Estimates for ideal, clean interfaces

compound & theory & remark & interfacial work of separation [J/m²] \\
\hline
Pnma GeSe(100) on R-3m SmSI(0001) & estimated r²SCAN+rVV10 & - & 0.21 \\
PdCoO$_{2}$(01$\bar{1}$2) (R$\bar{3}$m)/SrCN$_{2}$(11$\bar{2}$0) (R$\bar{3}$m) interface & estimated r²SCAN+rVV10 & this method failed a lab check: work of separation & 1.42 \\
Cu$_{3}$Sn(100) (Pmmn)/Ir$_{2}$Si(001) (Pnma) interface & estimated r²SCAN+rVV10 & - & 2.99 \\
K$_{2}$S$_{3}$(110) (Cmc2$_{1}$)/CuCrO$_{2}$(1$\bar{1}$02) (R$\bar{3}$m) interface & estimated r²SCAN+rVV10 & - & 0.66 \\
Ti$_{5}$Se$_{4}$(100) (I4/m)/SrPd$_{5}$(11$\bar{2}$1) (P6/mmm) interface & estimated r²SCAN+rVV10 & - & 1.9 \\
Pm-3n Nb3Sn(100) on P42/mnm V8N(110) & estimated r²SCAN+rVV10 & - & 4.36 \\
Fd-3m YRh2(100) on P21/m HfS3(001) & estimated r²SCAN+rVV10 & this method failed a lab check: work of separation & 1.77 \\
Nb$_{2}$GaC(10$\bar{1}$0) (P6$_{3}$/mmc)/GeO$_{2}$(100) (P4$_{2}$/mnm) interface & estimated r²SCAN+rVV10 & this method failed a lab check: work of separation & 1.63 \\